Machine-learning estimates for known or invented materials (not calculations)

## NaAuO₂ (I4₁/amd), neutral V_Na center, μ_Na at the Na-rich limit
ML-DFT (r2SCAN) results
formation energy: 4.18 eV